Predictions of a model fitted to DFT (not first-principles results)

When the cubic calcium(100)/GaInN2(100) (Pmc2_1) [wurtzite (11-20)] interface is calculated with ML-r2SCAN+rVV10 with HSE06 band edges (remark: this method failed a lab check), the n-type Schottky barrier is 0.17 eV.
We ran ML-r2SCAN+rVV10 on strontium selenide [Pa-3] and found that its elastic shear modulus is 24.2 GPa.
When the (212) surface of LiTiGa6 [P4/mmm] is calculated with ML-r2SCAN, the surface formation energy is 0.83 J m-2.
We ran ML-HSE06 on Rb3LaV2O8 [P2_1/m] and found that its estimated bandgap is 5.34 eV.